Surrogate-model predictions

With surrogate DFT-HSE06, we obtain for a substitutional aluminum impurity adjacent to a substitutional cadmium impurity in cubic C [Fd3̄m, #227] a pair binding energy (neutral pair from neutral constituents, isolated defects minus complex) of 4.19 eV.
With ML-predicted DFT-HSE06, we obtain for Mg on Mo's site next to a vacancy of Mo in 2H-MoS2 [P63/mmc] a pair binding energy (Mg_Mo (q = -2) + V_Mo (q = -1) ⇌ (Mg_Mo–V_Mo) (q = -3), isolated defects minus complex) of 0.74 eV.